Learned estimates of DFT results for real and hypothetical materials.

amorphous Si₀.₅₆Y₀.₂P₀.₁₂Zr₀.₁₂OxNy (N/(N+O) = 0.76)
functional: ML-r²SCAN+rVV10
remark: a learned potential made the glass
modulus of elasticity: 165 GPa

amorphous Zr₀.₆₅W₀.₂₄B₀.₁₁OxNy (N/(N+O) = 0.39)
functional: ML-r²SCAN+rVV10
remark: a learned potential made the glass
modulus of elasticity: 127 GPa

amorphous Zn59W21Ni10Ge10 oxide
functional: ML-r²SCAN+rVV10
remark: a learned potential made the glass
modulus of elasticity: 69 GPa

amorphous S₁₆Sb₁₆Te₆₈
functional: ML-r²SCAN+rVV10
remark: a learned potential made the glass
modulus of elasticity: 19.8 GPa

amorphous Ta₀.₇₆Nb₀.₁₃La₀.₁₁O₂.₃₉
functional: ML-r²SCAN+rVV10
remark: a learned potential made the glass
modulus of elasticity: 85 GPa

amorphous Nb70Al30 oxide
functional: ML-r²SCAN+rVV10
remark: a learned potential made the glass
modulus of elasticity: 79 GPa

amorphous Ge₁₆S₄₁Sb₄₃
functional: ML-r²SCAN+rVV10
remark: a learned potential made the glass
modulus of elasticity: 26.5 GPa

amorphous Nb₀.₆₇Ge₀.₃₃OxNy (N/(N+O) = 0.72)
functional: ML-r²SCAN+rVV10
remark: a learned potential made the glass
modulus of elasticity: 123 GPa

amorphous Zn₀.₄₄La₀.₄₂Te₀.₀₉Ta₀.₀₅O₁.₃₇₅
functional: ML-r²SCAN+rVV10
remark: a learned potential made the glass
modulus of elasticity: 77 GPa

amorphous Si₀.₆₅W₀.₃₅OxNy (N/(N+O) = 0.6)
functional: ML-r²SCAN+rVV10
remark: a learned potential made the glass
modulus of elasticity: 149 GPa

amorphous Fe72Mg28
functional: ML-r2SCAN meta-GGA
remark: a learned potential made the glass; the modulus is about 15% above a fully relaxed glass's
modulus of elasticity: 96 GPa

amorphous Ge40Se56Te4
functional: ML-r²SCAN+rVV10
remark: a learned potential made the glass
modulus of elasticity: 21.6 GPa

amorphous B₁₄Fe₆₂Si₁₇W₇
functional: ML-r2SCAN meta-GGA
remark: a learned potential made the glass; the modulus is about 15% above a fully relaxed glass's
modulus of elasticity: 176 GPa

amorphous Ge₀.₅₉Ga₀.₄₁O₁.₇₉₅
functional: ML-r²SCAN+rVV10
remark: a learned potential made the glass
modulus of elasticity: 68 GPa

amorphous Ge₀.₆₆Zn₀.₁₃Sc₀.₁₁Zr₀.₁O₁.₈₁₅
functional: ML-r²SCAN+rVV10
remark: a learned potential made the glass
modulus of elasticity: 77 GPa

amorphous Al₀.₅₇Si₀.₂₉B₀.₁₄OxNy (N/(N+O) = 0.39)
functional: ML-r²SCAN+rVV10
remark: a learned potential made the glass
modulus of elasticity: 161 GPa

amorphous Ge43Sb14Te16Se27
functional: ML-r²SCAN+rVV10
remark: a learned potential made the glass
modulus of elasticity: 31.7 GPa

amorphous B–C–N–H (11 at.% B, 37 at.% C, 30 at.% N and 22 at.% H, 2.270 g/cm3)
functional: ML-r²SCAN+rVV10
remark: a learned potential made the glass
modulus of elasticity: 200 GPa

amorphous Ga41Ge35Hf20Ta4 oxide
functional: ML-r²SCAN+rVV10
remark: a learned potential made the glass
modulus of elasticity: 98 GPa

amorphous In69Au16Ga15 oxide
functional: ML-r²SCAN+rVV10
remark: a learned potential made the glass
modulus of elasticity: 101 GPa

amorphous W₀.₆₅Si₀.₃₅O₂.₆₅
functional: ML-r²SCAN+rVV10
remark: a learned potential made the glass
modulus of elasticity: 40.9 GPa

amorphous S₂₁Se₁₀Sn₆₉
functional: ML-r²SCAN+rVV10
remark: a learned potential made the glass
modulus of elasticity: 36.9 GPa

amorphous In68Sn32 oxide
functional: ML-r²SCAN+rVV10
remark: a learned potential made the glass
modulus of elasticity: 114 GPa

amorphous As₂₅Ge₆Ta₆₉
functional: ML-r²SCAN+rVV10
remark: a learned potential made the glass
modulus of elasticity: 154 GPa